Neither calculated nor measured, every value below is a machine-learned model's estimate of what the named method would find. Some random noise has been added.

Within ML-predicted HSE06, the total binding energy (fully separated minus clustered, neutral charge states throughout) for the vacancy-dopant cluster SbN2V in Si comes to about 6.5 eV.
Going by ML-predicted HSE06, the interstitial-to-cluster binding energy for Si containing the vanadium interstitial attached to a vacancy with three As on neighbouring lattice sites (remark: all defects neutral) should be about 2.00 eV.
ML-predicted HSE06 predicts the binding energy for P at a site normally held by Ge as a nearest neighbour of Li substituting for Ge in SiGe, ordered as zinc blende (the real alloy is random) (remark: all defects neutral) to be 1.3 eV.
We consider an extra Nb atom between lattice sites trapped at the Si monovacancy in silicon (remark: all defects neutral), for which the ML-predicted HSE06 defect-defect binding energy is 2.9 eV.
